Compound  Space group  System  Method  Result
Ni12CuGe3  P4/mmm, tetragonal  -  ML-GGA-PBEsol  phonon-limited resistivity at 300 K 32.6 μΩ cm
orthorhombic CaB2O4(101)/orthorhombic Si2N2O(110) interface  -  -  ML-r²SCAN+rVV10 with HSE06 band edges  valence offset (film less substrate) -1.29 eV
Sr6Te3Se3O26  P-1, triclinic  (010) surface plane  an ML model of the study of adsorption in HSE06 (starting from r²SCAN's structures)  adsorption energy of H by HSE06 -0.23 eV
CsAgMgTe2  I-4m2  -  ML-r²SCAN+rVV10  hole mass 0.79 m_e
NiTeAs2PdSe  P-4m2, tetragonal  As_Pd + Pd_As antisite pair, charge: 0  ML-r²SCAN  energy to exchange two nearby atoms 1.25 eV
Sr2AuF7  P-1  -  ML-r²SCAN and r²SCAN+rVV10  electronic permittivity 2.46
ML BiOI supported on Td-WTe2  -  -  ML-r²SCAN+rVV10  unrelaxed work of separation 0.21 J/m²
CaMgZn2Co2O6  R3m  -  ML-HSE  estimated band gap 2.86 eV